Learned estimates of DFT results for possibly hypothetical materials (not calculations):

[ML-r2SCAN+rVV10 shifted to the HSE06 gap] BrC₇Ge₃O₄Tl₈ (space group No. 9): ideal solar cell efficiency for a 0.5 μm thick absorber with direct absorption only = 14.2 %